Estimates, from a fitted model

Columns: ML-estimated heat conductivity [W/(m K)]; ML-estimated rigidity [GPa]; ML-estimated bulk modulus [GPa]
C0.9O0.1 = 36.1 58 73
Mg0.84Tm0.001Mo1.159O4 (C2/m) = 3.12 33.0 74
LiAg9Te5 = 0.229 12.8 50
In0.3S0.7 = 1.50 17.7 33.1
Ag4Fe2ZnCs2F12 = 0.77 19.0 58
Ag5NaS3 = 0.305 14.2 49.3
Zn0.8Be0.2Se = 5.0 32.5 71
CsNbSe3 = 0.57 10.5 21.4
GeAg3P7 (P21/m) = 1.54 36.4 68
K5P3Sb4Sr2Zn6 = 1.37 21.4 33.6
Pt0.603Pd0.067S2 = 13.7 26.3 39.7
SrErO3 (Pnma) = 2.98 61 122
Tb0.06Ce0.94B6.2 = 41.1 114 173
ordered K0.75Cs0.25PrS2 = 2.07 24.7 41.3
AgPS2 = 0.72 13.3 30.7
CeSbTe2O = 0.73 21.3 49.4